ML estimates for known or invented materials (not first-principles results).

At the ML-r2SCAN, of the electrons alone, at long wavelengths level, Ca$_{3}$ThSc$_{2}$Po$_{7}$O$_{22}$ (Pmc2$_{1}$) shows a real part of the refractive index of 2.28.
At the ML-r²SCAN level, AlZn$_{9}$Ga$_{2}$SbPd (P4/mmm) shows a reflectivity at 650 nm of 77.4 %.